Estimates for ideal, clean interfaces

When a film of Ti₅Si₃(10-10) on ZrSi(010) is calculated with ML-predicted r2SCAN+rVV10, the W_sep is 3.43 J/m2.
When the Ni(111)/TeO₂(101) (paratellurite type) interface is calculated with ML-predicted r2SCAN+rVV10 (remark: this method failed a lab check: a work of adhesion's change between two substrates), the W_sep is 1.36 J/m2.
When Fm-3m Cu(110) on Pm-3m LaPb3(110) is calculated with ML-predicted r2SCAN+rVV10, the W_sep is 2.13 J/m2.
We ran ML-predicted r2SCAN+rVV10 on the Ce(001)/Zr-terminated SrZrO₃(010) (orthorhombic perovskite type) interface (remark: this method failed a lab check: a work of adhesion's change between two substrates) and found that its W_sep is 1.76 J/m2.